Surrogate-model predictions

crystal, method, remark, ideal work of separation [J m⁻²]
YGa2 (10-11)/Ag2F (01-11) stack, ML-estimated r2SCAN+rVV10, -, 2.1
TiAlN2 (001) [rock salt (100)]/Co2FeAl (111) stack, ML-estimated r2SCAN+rVV10, -, 3.3
W (110) on top of W5Si3-structured Mo5Si3 (101), ML-estimated r2SCAN+rVV10, "this method has passed no lab check, and failed one on pairs that react", 5
Nb2O5 (001)/BeF2 (10-11) stack, ML-estimated r2SCAN+rVV10, -, 0.9